| compound | space group | method | shear modulus [GPa] |
|---|---|---|---|
| SrGa₂Cu₂Pt | R3m | ML-r2SCAN | 34 |